Machine-learning estimates, not calculations

IrO₂(100) (P4₂/mnm) on top of V₂AlC(0001) (P6₃/mmc) / surrogate r²SCAN+rVV10 / work of separation 5.83 J/m²